* film of Pd(001) on BiOCl(001): ML-r2SCAN+rVV10 (remark: this method failed a lab check) work of separation (WoS) 0.68 J/m2
* H16C13N3ClO4 (P2), temperature: 300: ML-DFT-r2SCAN isotropic average of the lattice thermal conductivity tensor at 300 K without isotopic disorder (phonon Boltzmann equation, r2SCAN meta-GGA) 1.35 W/(m K)
* SmY3Se6 (P2_1/m), Se hopping between interstitial positions, path: the easiest: ML-HSE06 on a learned potential's paths migration energy 0.46 eV
* H3LaAc2O6 (C2/m): ML-DFT-r2SCAN hole eff. mass 2.50 m0
* Pt3Tl on amorphous Al2O3, with 7 O/nm² at the interface: ML-DFT-r2SCAN (remark: a learned potential made the glass; this method failed a lab check) eWF 6.05 eV
* YTiO3Br (C2/m): ML-DFT-r2SCAN (remark: without LO-TO splitting) maximum zone-center phonon frequency (no LO-TO splitting) 750 1/cm
* HfSnSe4 (C2/m): ML-r2SCAN+rVV10 bulk modulus B0 32.2 GPa
* Mg2HfTiN4 (Pc), (010) surface: ML-DFT-PBEsol IP 4.25 eV
* K3BaBiHf4O12 (P-1): ML-DFT-HSE06 estimated energy band gap 4.52 eV
* CaAu2 (P6/mmm), neutral Au vacancy (V(Au)), Au-rich: ML-DFT-r2SCAN formation energy E_f 0.85 eV
* Cd3BeSe4 (P-43m), Zr replacing Be (Zr(Be)), in the growth that favours it most: ML-r2SCAN+rVV10 with HSE06 band edges (remark: further charges may be stable) defect formation energy E^f for a mid-gap Fermi level 0.53 eV
* AgC6F5 (Cmcm), interstitial H (H(i)), in the growth that favours it most: ML-r2SCAN+rVV10 with HSE06 band edges (remark: further charges may be stable) defect formation energy E^f for a mid-gap Fermi level 1.65 eV
* Na3YBi2Se4S2 (C2/m): ML-DFT-r2SCAN shear modulus G 25.5 GPa
* amorphous Si89Ta6Ti5 oxynitride with 6% N: ML-DFT-r2SCAN (remark: a learned potential made the glass) formation energy per atom (ΔEf) -2.79 eV/atom
* Mn2AuBr8 (C2/m): ML-DFT-HSE06 estimated energy band gap 0.24 eV
* N2HfAl (Fm-3m), (100) surface: ML-DFT-r2SCAN surface energy σ 1.26 J/m2